Surrogate-model predictions

Q: What does ML-predicted r2SCAN+rVV10 give for aluminum (100) with a PtIn2 (111) overlayer?
A: The separation work is 1.67 J m⁻².